Surrogate-model predictions

According to estimated HSE06, the Ti monovacancy paired with the Sc_Ti substitutional defect at nearest-neighbour distance in anatase TiO2 (remark: shallow levels aren't counted) has a transition level above valence band (-1/-5) of 1.97 eV.

At the ML-estimated HSE06 level, Cl on P's site next to interstitial Cr in zinc-blende InP [F-43m] (remark: shallow levels aren't counted) shows an energy of the +3/+2 transition above the valence band top of 0.19 eV.

According to ML-HSE06, F on N's site next to Zr on Ga's site in wurtzite GaN (remark: shallow levels aren't counted) has an energy of the +3/+1 transition above the valence band top of 1.89 eV.

At the ML-estimated HSE06 level, the S_O-C_i pair in HfO2 [Pca21] (remark: shallow levels aren't counted) shows a E(+4/0) − E_VBM of 3.15 eV.

At the surrogate HSE06 level, the S_O-S_O pair in bixbyite In2O3 (remark: shallow levels aren't counted) shows a transition level above valence band (+2/0) of 1.95 eV.

According to surrogate HSE06, the In_Ge-Li_Ge complex in rutile GeO2 [P42/mnm] (remark: shallow levels aren't counted) has a (-2/-3) level measured from the valence band maximum of 1.92 eV.

At the surrogate HSE06 level, Co substituting for C paired with interstitial Ni at nearest-neighbour distance in 4H-SiC (remark: shallow levels aren't counted) shows a thermodynamic 0/-1 level above the valence band of 1.98 eV.

At the ML-predicted HSE06 level, a Br_N substitution next to a Cl atom at an interstitial site in cubic BN (remark: shallow levels aren't counted) shows a transition level above valence band (+2/+1) of 2.11 eV.

According to ML-predicted HSE06, Cr on the C sublattice paired with O on the C sublattice at nearest-neighbour distance in C [Fd-3m] (remark: shallow levels aren't counted) has a ε(+2/+1) − E_V of 1 eV.

At the estimated HSE06 level, Y substituting for Si adjacent to B occupying one Si site in alpha-quartz SiO2 (remark: shallow levels aren't counted) shows a thermodynamic +1/0 level above the valence band of 1.06 eV.

According to ML-predicted HSE06, the Y_Zr-O_i pair in baddeleyite (ZrO2) (remark: shallow levels aren't counted) has a transition level above valence band (-1/-3) of 2.65 eV.

At the ML-predicted HSE06 level, the Na-on-Al substitution and the Cl-on-O substitution on neighbouring sites in α-Al2O3 [R-3c] (remark: shallow levels aren't counted) shows a (0/-1) level measured from the valence band maximum of 1.35 eV.

According to ML-predicted HSE06, a single Fe interstitial with the Sc_Al substitutional defect as its nearest neighbour in wurtzite AlN [P63mc] (remark: shallow levels aren't counted) has a transition level for +1/0 relative to the VBM of 3.28 eV.

At the ML-HSE06 level, the Pt_Si-Fe_i pair in diamond cubic Si (remark: shallow levels aren't counted) shows a thermodynamic 0/-1 level above the valence band of 0.93 eV.

At the ML-estimated HSE06 level, Cl on O's site next to interstitial Mn in beta-Ga2O3 [C2/m] (remark: shallow levels aren't counted) shows a transition level for +4/+3 relative to the VBM of 1.07 eV.

According to ML-estimated HSE06, Re on Al's site next to Zr on Al's site in rhombohedral LaAlO3 (remark: shallow levels aren't counted) has a +2/+1 ionization level above the VBM of 3.93 eV.

At the ML-estimated HSE06 level, indium replacing a silicon atom paired with sulfur replacing an oxygen atom in hafnon (HfSiO4) (remark: shallow levels aren't counted) shows a transition level above valence band (-1/-3) of 6.97 eV.

According to ML-HSE06, the Ga_As-Mg_Ga complex in zinc-blende GaAs [F-43m] (remark: shallow levels aren't counted) has a transition level above valence band (-1/-2) of 1.11 eV.

According to ML-predicted HSE06, As occupying one N site and a vacancy on the N sublattice on neighbouring sites in orthorhombic Si2N2O (remark: shallow levels aren't counted) has a +1/0 charge-state transition energy above the VBM of 2.87 eV.

At the ML-predicted HSE06 level, substitutional niobium on the zirconium sublattice paired with zinc replacing a silicon atom in zircon-type ZrSiO4 (remark: shallow levels aren't counted) shows a thermodynamic charge transition level (+2/+1) from the valence band of 0.17 eV.

According to surrogate HSE06, the nearest-neighbour configuration of As at a site normally held by P and substitutional Ti on the Ga site in zinc-blende GaP (remark: shallow levels aren't counted) has a 0/-1 ionization level above the VBM of 1.88 eV.

At the surrogate HSE06 level, a Ca atom occupying an In site paired with Si at a Ga site in crystalline InGaZnO4, with Ga and Zn ordered in rows (remark: shallow levels aren't counted) shows a ε(+1/0) above the valence band maximum of 0.22 eV.